These calculated values have been blurred a little, so none is exact.

Modelling B on Mg's site next to Ti on Mg's site in MgO (Fm-3m) (remark: B_Mg–Ti_Mg can rearrange into a lower defect) with approximate DFT-HSE06, one finds that the transition level below conduction band (+1/0) is about 0.79 eV.
In this work, the transition level below conduction band (+2/+1) for a complex of an As dopant on a N site and an Al dopant on a Ga site (As<sub>N</sub>–Al<sub>Ga</sub>) in wurtzite gallium nitride at the approximate DFT-HSE06 level is 3.24 eV.
Evaluating the transition level below conduction band (-3/-4) for a complex of a La monovacancy and a Hf dopant on a La site (V<sub>La</sub>–Hf<sub>La</sub>) in hexagonal lanthana (P-3m1, trigonal) (remark: Hf_La–v_La(-4) may not be converged) with approximate DFT-HSE06 gives about 0.11 eV.
Based on approximate DFT-HSE06, the transition level below conduction band (0/-2) for a Ba dopant on a Zr site (Ba<sub>Zr</sub>) in m-zirconium dioxide (remark: the host may rearrange around Ba_Zr(0)) is estimated at about 3.8 eV.
Q: What is the approximate DFT-HSE06 transition level below conduction band (0/-2) for a complex of interstitial H and a F dopant on an O site (H<sub>i</sub>–F<sub>O</sub>) in theta-aluminum oxide? A: -0.06 eV.
According to approximate DFT-HSE06, the transition level below conduction band (0/-2) for a complex of a Lu dopant on a Hf site and a Lu dopant on a Hf site (Lu<sub>Hf</sub>–Lu<sub>Hf</sub>) in monoclinic hafnia (P2<sub>1</sub>/c, monoclinic) (remark: the host may rearrange around Lu_Hf–Lu_Hf(0)) equals 4.23 eV.
With the approximate DFT-HSE06 functional, the transition level below conduction band (0/-1) for a complex of a S monovacancy and a C dopant on a S site (V<sub>S</sub>–C<sub>S</sub>) in molybdenite (molybdenum disulphide) (P6<sub>3</sub>/mmc, hexagonal) works out to 0.56 eV.
The approximate DFT-HSE06 result for the transition level below conduction band (-1/-3) of F on O's site next to a vacancy of Be in wurtzite BeO (P63mc) is 0.97 eV.
With approximate DFT-HSE06, the transition level below conduction band (+1/0) for a complex of Be at a substitutional site and Be at a substitutional site (Be<sub>C</sub>–Be<sub>C</sub>) in C (carbon) (Fd-3m, cubic) is about 5.06 eV.
At the approximate DFT-HSE06 level, the transition level below conduction band (+2/+1) for a complex of a Mg dopant on a Ga site and a C dopant on an O site (Mg<sub>Ga</sub>–C<sub>O</sub>) in β-gallium(III) oxide (C2/m, monoclinic) (remark: the host may rearrange around C_O–Mg_Ga(+1)) is about 1.3 eV.
